Estimated by a model fitted to DFT

Within ML-r2SCAN+rVV10, cubic NbN (100) on a monoclinic GdNbO4 (110) substrate (remark: this method failed a lab check: work of separation) is found to have an ideal work of separation of 1.42 J m-2.